Estimates from a network trained on simulations for known or invented materials (not first-principles results).

Calculations on the Ru (0001)/HfSe<sub>2</sub> monolayer junction with ML-r2SCAN+rVV10 with HSE06 band edges (remark: this method failed a lab check) yield a Schottky barrier height for electrons of 0.26 eV.
With ML-r2SCAN+D4, we obtain for NiSbTe [Pmn2<sub>1</sub>] a B<sub>0</sub> of 87 GPa.